Surrogate-model predictions

ML-estimated r²SCAN+rVV10 predicts that SnSe (111) [Cmcm] covered by trigonal TiTe<sub>2</sub> (0001) (remark: this method failed a lab check: work of separation) has a work of separation of 0.29 J/m².
ML-estimated r²SCAN+rVV10 predicts that Cr (110) on a Sr-terminated orthorhombic perovskite-type SrZrO<sub>3</sub> (010) substrate (remark: this method failed a lab check: a work of adhesion's change between two substrates) has a work of separation of 1.3 J/m².
ML-estimated r²SCAN+rVV10 gives cubic CdTe (110) covered by cubic Laves phase LuIr<sub>2</sub> (110) (remark: this method failed a lab check: work of separation) a work of separation of 1.94 J/m².
ML-estimated r²SCAN+rVV10 gives stannite-type Cu<sub>2</sub>CdSnTe<sub>4</sub> (001) covered by trigonal CuScS<sub>2</sub> (11-20) a work of separation of 0.98 J/m².
ML-estimated r²SCAN+rVV10 gives orthorhombic perovskite NdScO<sub>3</sub> (001) covered by monoclinic BiScO<sub>3</sub> (010) a work of separation of 2.67 J/m².
ML-estimated r²SCAN+rVV10 predicts that I4/mmm WSi2(101) on Fddd RuAl2(001) (remark: this method failed a lab check: work of separation) has a work of separation of 3.23 J/m².
ML-estimated r²SCAN+rVV10 gives full-Heusler Co<sub>2</sub>FeSi (100) covered by cubic TiN (100) a work of separation of 3.06 J/m².
ML-estimated r²SCAN+rVV10 predicts that W5Si3-type V<sub>5</sub>Si<sub>3</sub> (101) covered by α-V<sub>3</sub>S (101) has a work of separation of 4.82 J/m².
ML-estimated r²SCAN+rVV10 gives R-3m KNdS2(0001) on R-3m KLaTe2(0001) a work of separation of 0.77 J/m².
ML-estimated r²SCAN+rVV10 predicts that Fm-3m DyH2(111) on Im-3m W(100) has a work of separation of 3.02 J/m².
ML-estimated r²SCAN+rVV10 predicts that cubic Li<sub>2</sub>AgSb (110) covered by face-centered cubic Rh (111) (remark: this method failed a lab check: work of separation) has a work of separation of 2.63 J/m².
ML-estimated r²SCAN+rVV10 gives P63/mmc MnTe(0001) on P-62m CaAgAs(10-10) a work of separation of 1.22 J/m².
ML-estimated r²SCAN+rVV10 predicts that tetragonal CuInS<sub>2</sub> (110) covered by tetragonal ZnSiAs<sub>2</sub> (110) has a work of separation of 1.5 J/m².
ML-estimated r²SCAN+rVV10 predicts that tetragonal Th<sub>2</sub>N<sub>2</sub>Te (101) covered by face-centered cubic Pt (110) (remark: this method failed a lab check: work of separation) has a work of separation of 2.22 J/m².
ML-estimated r²SCAN+rVV10 predicts that Fd-3m YIr2(110) on Cmcm Pd3Te2(010) has a work of separation of 3.14 J/m².
ML-estimated r²SCAN+rVV10 predicts that Cmcm NiB(010) on Pm-3m YB6(110) has a work of separation of 3.06 J/m².
ML-estimated r²SCAN+rVV10 gives P-3m1 TiSe2(0001) on P63/mmc Hf(10-10) a work of separation of 2.29 J/m².
ML-estimated r²SCAN+rVV10 predicts that cubic ZnS (110) covered by MoSi2-type OsAl<sub>2</sub> (001) has a work of separation of 1.19 J/m².
ML-estimated r²SCAN+rVV10 predicts that cubic YPd<sub>3</sub> (100) covered by cubic FeRh (110) has a work of separation of 3.57 J/m².
ML-estimated r²SCAN+rVV10 predicts that cubic ScN (100) covered by NaCl-type TbN (100) has a work of separation of 1.16 J/m².
ML-estimated r²SCAN+rVV10 predicts that hexagonal ZnS (0001)B covered by cubic PbSe (111) has a work of separation of 0.34 J/m².
ML-estimated r²SCAN+rVV10 gives cubic GaAs (111)A covered by full-Heusler Co<sub>2</sub>FeAl (111) (remark: this method failed a lab check: work of separation) a work of separation of 3.03 J/m².
ML-estimated r²SCAN+rVV10 gives Pm-3m YMg(100) on Fm-3m CoSi2(111) a work of separation of 3.31 J/m².
ML-estimated r²SCAN+rVV10 predicts that F-43m ScAuSn(100) on Pnma BaH2(001) has a work of separation of 1.22 J/m².